# Estimates from a network trained on simulations

BeHg3Te4 in Pmn21, vacant beryllium site, defect formation energy minimized over growth conditions
functional: ML-r2SCAN+rVV10 with HSE06 band edges
remark: further charges may be stable
formation energy for EF in the middle of the band gap: 0.50 eV